- Ag (111) in contact with B-terminated ReB2 (0001): ML-r2SCAN+rVV10 (remark: this method failed a lab check) interface separation energy 1.6 J m-2
- Os(0001) on LaAlO3(11−20) (rhombohedral perovskite structure): ML-r2SCAN+rVV10 (remark: this method failed a lab check) interface separation energy 1.4 J m-2
- Mo (110) in contact with N-terminated tungsten carbide-type TaN (0001): ML-r2SCAN+rVV10 (remark: this method failed a lab check) interface separation energy 5.8 J m-2
- Pd (111) in contact with AlN (10−10): ML-r2SCAN+rVV10 (remark: this method failed a lab check) interface separation energy 2.6 J m-2
- Al (111) in contact with baddeleyite-type ZrO2 (−111): ML-r2SCAN+rVV10 (remark: this method failed a lab check) interface separation energy 1.1 J m-2
- Ni(001) on TiSi(001) (FeB structure): ML-r2SCAN+rVV10 (remark: this method failed a lab check) interface separation energy 4.3 J m-2
- Sn (100) in contact with ZnO (11−20): ML-r2SCAN+rVV10 (remark: this method failed a lab check) interface separation energy 0.8 J m-2
- Ni (001) in contact with RuSi (110): ML-r2SCAN+rVV10 (remark: this method failed a lab check) interface separation energy 4.4 J m-2
- NiAl (110) in contact with Nb2O5 (100): ML-r2SCAN+rVV10 (remark: this method failed a lab check) interface separation energy 1.0 J m-2
- Ga (010) in contact with RuSi (110): ML-r2SCAN+rVV10 (remark: this method failed a lab check) interface separation energy 2.4 J m-2
- Pb (111) in contact with LiYF4 (112): ML-r2SCAN+rVV10 (remark: this method failed a lab check) interface separation energy 0.3 J m-2
- Au(001) on TiSi2(010) (C54 structure): ML-r2SCAN+rVV10 (remark: this method failed a lab check) interface separation energy 2.8 J m-2
- Cu (001) in contact with SnO2-terminated BaSnO3 (001): ML-r2SCAN+rVV10 (remark: this method failed a lab check) interface separation energy 1.7 J m-2
- Pb (111) in contact with MoC (10−10): ML-r2SCAN+rVV10 (remark: this method failed a lab check) interface separation energy 1.7 J m-2
- Os(0001) on Al-ended LiAlO2(101) (γ-LiAlO2 structure): ML-r2SCAN+rVV10 (remark: this method failed a lab check) interface separation energy 1.8 J m-2
- Cu(111) on Hf-ended SrHfO3(010) (orthorhombic perovskite structure): ML-r2SCAN+rVV10 (remark: this method failed a lab check) interface separation energy 1.2 J m-2